A fitted model's guesses for real and hypothetical materials (not simulated directly).

Calculations on Li$_2$Nb$_3$O$_3$ (space group #166) with ML-r2SCAN meta-GGA yield a predicted E$_g$ of 0.00 eV.

With ML-r²SCAN+rVV10, we obtain for ScTe$_2$Y (space group #164) a predicted E$_g$ of 0.00 eV.

Calculations on CrNb$_2$O$_9$Sr$_3$ (space group #7) with ML-r²SCAN+U yield a predicted E$_g$ of 0.08 eV.

With ML-r²SCAN+rVV10, we obtain for CHf$_2$Mg$_3$N$_3$Sc (space group #25) a predicted E$_g$ of 0.00 eV.

With ML-r2SCAN meta-GGA, we obtain for Ge$_3$Hf$_2$Sc$_2$Zr (space group #63) a predicted E$_g$ of 0.00 eV.

Calculations on F$_{16}$GeSn$_6$ (space group #15) with ML-r²SCAN+rVV10 yield a predicted E$_g$ of 4.04 eV.

Calculations on Ca$_2$Sr (space group #139) with ML-r2SCAN meta-GGA yield a predicted E$_g$ of 0.00 eV.

With ML-r2SCAN meta-GGA, we obtain for YbAuO3 (space group R3c) a predicted E$_g$ of 0.38 eV.

With ML-r2SCAN meta-GGA, we obtain for Ga$_2$ScZr (space group #63) a predicted E$_g$ of 0.00 eV.

Calculations on Ga$_5$NiSiSr$_2$ (space group #63) with ML-GGA-PBEsol yield a predicted E$_g$ of 0.00 eV.

Calculations on C$_8$Zn (space group #139) with ML-r2SCAN meta-GGA yield a predicted E$_g$ of 0.00 eV.

Calculations on HC$_2$ (space group #1) with ML-r²SCAN+rVV10 yield a predicted E$_g$ of 1.85 eV.

Calculations on C$_{15}$Ce$_5$Ti$_4$Zr$_6$ (space group #164) with ML-r2SCAN meta-GGA yield a predicted E$_g$ of 0.00 eV.

Calculations on MnMoO$_8$W$_2$ (space group #65) with ML-r²SCAN+U yield a predicted E$_g$ of 0.89 eV.

Calculations on B$_3$Re$_2$ (space group #11) with ML-GGA-PBEsol yield a predicted E$_g$ of 0.00 eV.

With ML-r2SCAN meta-GGA, we obtain for Hf$_7$Ir$_2$Te$_2$ (space group #44) a predicted E$_g$ of 0.00 eV.

Calculations on Ag$_2$Cu$_2$NiPd$_2$ (space group #12) with ML-r2SCAN meta-GGA yield a predicted E$_g$ of 0.00 eV.

Calculations on K$_2$O$_{12}$TaTe$_3$ (space group #166) with ML-r2SCAN meta-GGA yield a predicted E$_g$ of 0.00 eV.

With ML-r2SCAN meta-GGA, we obtain for In$_3$La$_2$Sr (space group #123) a predicted E$_g$ of 0.00 eV.

Calculations on RaCa7W8O32 (space group P-4) with ML-r2SCAN meta-GGA yield a predicted E$_g$ of 4.52 eV.

Calculations on Ag$_2$HfNb$_2$S$_6$ (space group #12) with ML-r2SCAN meta-GGA yield a predicted E$_g$ of 0.00 eV.

With ML-r²SCAN+U, we obtain for FeLi$_3$O$_6$ (space group #182) a predicted E$_g$ of 1.31 eV.

Calculations on MgO$_3$Zn$_2$ (space group #139) with ML-r2SCAN meta-GGA yield a predicted E$_g$ of 2.27 eV.

Calculations on C$_6$H$_{19}$N$_7$O$_4$ (space group #2) with ML-r²SCAN+rVV10 yield a predicted E$_g$ of 4.28 eV.